| compound | method | remark | electron barrier [eV] |
|---|---|---|---|
| Pd3B contact on AlN(10-10) | ML-r²SCAN with HSE06 band edges | this method failed a lab check | 2.82 |
| HfRu contact on Si(111), with H segregated at the interface | ML-r²SCAN with HSE06 band edges | this method failed a lab check | 0.41 |
| TiFe contact on InAlAs2(110) | ML-r²SCAN with HSE06 band edges | this method failed a lab check | 0.36 |
| RhSb contact on Cd2SeTe(001) | ML-r²SCAN with HSE06 band edges | this method failed a lab check | 0.20 |
| Y2C on Ge(001) | ML-r²SCAN with HSE06 band edges | this method failed a lab check | 0.24 |
| CoAl on GaN(10-10) | ML-r²SCAN with HSE06 band edges | this method failed a lab check | 0.89 |
| Sc contact on β-Ga2O3(010) | ML-r²SCAN with HSE06 band edges | this method failed a lab check | 0.10 |
| PdSn3 contact on AlGaN2(000-1) | ML-r²SCAN with HSE06 band edges | this method failed a lab check | 2.35 |
| BaSi contact on c-BN(110) | ML-r²SCAN with HSE06 band edges | this method failed a lab check | 1.65 |
| Pt2Si contact on ZnO(0001) | ML-r²SCAN with HSE06 band edges | this method failed a lab check | -0.57 |
| Ta2B contact on SiGe(110) | ML-r²SCAN with HSE06 band edges | this method failed a lab check | 0.56 |
| Rh2P contact on AlAs(110) | ML-r²SCAN with HSE06 band edges | this method failed a lab check | 0.84 |
| ZrOs2 contact on F-terminated diamond(001) | ML-r²SCAN with HSE06 band edges | this method failed a lab check | 0.51 |
| Pd3B contact on BP(110) | ML-r²SCAN with HSE06 band edges | this method failed a lab check | 1.27 |
| Fe2P contact on Si(001) | ML-r²SCAN with HSE06 band edges | this method failed a lab check | 0.49 |
| PdH contact on Ga2AsSb(001) | ML-r²SCAN with HSE06 band edges | this method failed a lab check | 0.14 |
| Pt2Ge contact on c-BN(110) | ML-r²SCAN with HSE06 band edges | this method failed a lab check | 2.85 |
| TiN contact on 6H-SiC(000-1) | ML-r²SCAN with HSE06 band edges | this method failed a lab check | 0.65 |
| ZrGa on AlP(001) | ML-r²SCAN with HSE06 band edges | this method failed a lab check | 0.47 |
| Ba contact on GaN(000-1) | ML-r²SCAN with HSE06 band edges | this method failed a lab check | 1.79 |
| ScNi2Ga contact on Ge(110) | ML-r²SCAN with HSE06 band edges | this method failed a lab check | 0.38 |
| ScNi contact on Ge(001) | ML-r²SCAN with HSE06 band edges | this method failed a lab check | 0.26 |
| Ti2AlN contact on ZnO(0001) | ML-r²SCAN with HSE06 band edges | this method failed a lab check | -0.58 |
| LaRh3 contact on O-terminated diamond(110) | ML-r²SCAN with HSE06 band edges | this method failed a lab check | 3.59 |